Machine-learning estimates, not calculations

With ML-estimated r²SCAN+rVV10, we obtain for a film of YCu5(0001) (P6/mmm) on AuSn(10-10) (P6_3/mmc) a work of interfacial separation of 2.33 J/m2.
Calculations on a film of Ta(100) (Im-3m) on Li2Se(110) (Fm-3m) with ML-estimated r²SCAN+rVV10 (remark: this method failed a lab check: work of separation) yield a work of interfacial separation of 1.11 J/m2.
Calculations on a film of Pd13Te3(111) (Fd-3m) on Sc2C(0001) (P-3m1) with ML-estimated r²SCAN+rVV10 yield a work of interfacial separation of 3.7 J/m2.
With ML-estimated r²SCAN+rVV10, we obtain for a film of MoO2(100) (P4_2/mnm) on Fe3Al2Si4(010) (Cmcm) a work of interfacial separation of 2.15 J/m2.
With ML-estimated r²SCAN+rVV10, we obtain for a film of AlSb(100) (F-43m) on CuAlO2(11-20) (R-3m) a work of interfacial separation of 1.15 J/m2.
Calculations on I4/mmm TiAl3(101) on I4/mmm NbGa3(001) with ML-estimated r²SCAN+rVV10 yield a work of interfacial separation of 3.1 J/m2.
With ML-estimated r²SCAN+rVV10, we obtain for a film of TiIr3(110) (Pm-3m) on CaF2(111) (Fm-3m) (remark: this method failed a lab check: work of separation) a work of interfacial separation of 0.71 J/m2.
With ML-estimated r²SCAN+rVV10, we obtain for a film of AuSn4(010) (Ccce) on V5Si3(110) (I4/mcm) a work of interfacial separation of 2.55 J/m2.
With ML-estimated r²SCAN+rVV10, we obtain for a film of CoGe2(111) (Cmce) on MgSe(100) (Fm-3m) (remark: this method failed a lab check: work of separation) a work of interfacial separation of 0.5 J/m2.
Calculations on Im-3m V(100) on Pa-3 CuS2(110) with ML-estimated r²SCAN+rVV10 yield a work of interfacial separation of 5.29 J/m2.
Calculations on a film of Ti3AlC(100) (Pm-3m) on Zr2InN(0001) (P6_3/mmc) with ML-estimated r²SCAN+rVV10 yield a work of interfacial separation of 4.01 J/m2.
With ML-estimated r²SCAN+rVV10, we obtain for a film of IrSi(011) (Pnma) on NdGa2(0001) (P6/mmm) a work of interfacial separation of 3.14 J/m2.
Calculations on a film of LaFeO3(100) (Pnma) on Bi2Al4O9(010) (Pbam) with ML-estimated r²SCAN+rVV10 yield a work of interfacial separation of 0.68 J/m2.
Calculations on a Ca(111) coating on BaO(001) (rock salt type) with ML-estimated r²SCAN+rVV10 (remark: this method failed a lab check: a work of adhesion's change between two substrates) yield a work of separation (WoS) of 0.61 J/m2.
With ML-estimated r²SCAN+rVV10, we obtain for Pm-3m NdZn(111) on I-42m V3S(101) a work of interfacial separation of 2.93 J/m2.
With ML-estimated r²SCAN+rVV10, we obtain for a film of SrNb4O6(001) (P4/mmm) on LaOF(101) (P4/nmm) (remark: this method failed a lab check: work of separation) a work of interfacial separation of 1 J/m2.
Calculations on a film of TaAs2(20-1) (C2/m) on SrCl2(110) (Fm-3m) with ML-estimated r²SCAN+rVV10 (remark: this method failed a lab check: work of separation) yield a work of interfacial separation of 0.46 J/m2.
With ML-estimated r²SCAN+rVV10, we obtain for R-3m SnSb2Te4(0001) on P63/m Si3N4(10-10) a work of interfacial separation of 0.72 J/m2.
With ML-estimated r²SCAN+rVV10, we obtain for P6/mmm YCu5(0001) on Fm-3m SrCl2(111) (remark: this method failed a lab check: work of separation) a work of interfacial separation of 0.78 J/m2.
With ML-estimated r²SCAN+rVV10, we obtain for Fm-3m Th(100) on F-43m ZnS(100) (remark: this method failed a lab check: work of separation) a work of interfacial separation of 2.36 J/m2.
With ML-estimated r²SCAN+rVV10, we obtain for a film of YbSi2(10-11) (P6/mmm) on Ti2N(111) (P4_2/mnm) a work of interfacial separation of 2.93 J/m2.
With ML-estimated r²SCAN+rVV10, we obtain for a film of LiNbO2(0001) (P6_3/mmc) on Ba5Nb4O15(0001) (P-3m1) a work of interfacial separation of 1.98 J/m2.
Calculations on a film of Pd3B(001) (Pnma) on Ti2GaC(0001) (P6_3/mmc) with ML-estimated r²SCAN+rVV10 yield a work of interfacial separation of 4.4 J/m2.
Calculations on a film of HfN(100) (Fm-3m) on BiOI(001) (P4/nmm) with ML-estimated r²SCAN+rVV10 (remark: this method failed a lab check: work of separation) yield a work of interfacial separation of 0.82 J/m2.
With ML-estimated r²SCAN+rVV10, we obtain for a film of Zr3GeO8(001) (I-42m) on Ag2BaGeS4(001) (I-42m) a work of interfacial separation of 0.56 J/m2.
With ML-estimated r²SCAN+rVV10, we obtain for a film of KSmS2(0001) (R-3m) on DyCl3(001) (Cmcm) a work of interfacial separation of 0.3 J/m2.
With ML-estimated r²SCAN+rVV10, we obtain for P63/mcm Zr5Ge3(10-10) on Fm-3m NaCl(110) (remark: this method failed a lab check: work of separation) a work of interfacial separation of 0.9 J/m2.
Calculations on a film of Cs(100) (Im-3m) on PbS(110) (Fm-3m) with ML-estimated r²SCAN+rVV10 (remark: this method failed a lab check: work of separation) yield a work of interfacial separation of 0.67 J/m2.
Calculations on a film of Pb(100) (Fm-3m) on SiTe2(01-11) (P-3m1) with ML-estimated r²SCAN+rVV10 yield a work of interfacial separation of 0.45 J/m2.
With ML-estimated r²SCAN+rVV10, we obtain for a film of Pt2Ge3(100) (Pnma) on CaAgP(0001) (P-62m) (remark: this method failed a lab check: work of separation) a work of interfacial separation of 1.58 J/m2.
With ML-estimated r²SCAN+rVV10, we obtain for a film of GeSb2Te4(0001) (R-3m) on HfS2(0001) (P-3m1) a work of interfacial separation of 0.25 J/m2.
With ML-estimated r²SCAN+rVV10, we obtain for R-3m NaInSe2(10-14) on Pnma P2O5(100) a work of interfacial separation of 0.25 J/m2.